Estimates, from a fitted model

Columns: ML-estimated lattice constant c [nm]; ML-estimated linear thermal expansion coefficient [10⁻⁶/K]; ML-estimated Debye temperature [K]
sodium dysprosium molybdenum oxide (NaDyMo2O8) (I41/a, tetragonal): 1.19 13.1 348
TiSiNi2 (I4/mmm, tetragonal): 0.61 12.3 376
Nb-Hg compound NbHg2 (P63/mmc, hexagonal): 0.54 14.9 209
Ta(RhSi)6 (P6/mmm, hexagonal): 0.56 9.3 438
CeSeF (P4/nmm, tetragonal): 0.78 14.5 298
Br6Rb2S (P4/mnc, tetragonal): 1.00 40.5 139
neodymium palladium arsenide (NdPd2As) (P63/mmc, hexagonal): 0.91 14.2 226